Neural-network predictions for materials that may not exist (not calculations):

When Rh5PtCr28Zn7Ta13 (P4/mmm) is calculated with ML-DFT-r2SCAN, the plasma frequency is 2.31 eV.
We ran ML-DFT-r2SCAN on CuFe3Sc4 (P4/mmm) and found that its plasma frequency is 4.12 eV.
We ran ML-DFT-r2SCAN on La6Mg2CdSi9 (R3m) and found that its plasma frequency is 1.94 eV.
We ran ML-DFT-r2SCAN on ZnNi2As2 (C2/m) and found that its plasma frequency is 4.68 eV.